Approximate values from a learned model for materials that may not exist:

formula; symmetry; functional; direct absorption at 589 nm [per μm]
FeAgSeO4; Imma, orthorhombic; ML-r2SCAN+U shifted to the HSE06 gap; 0.0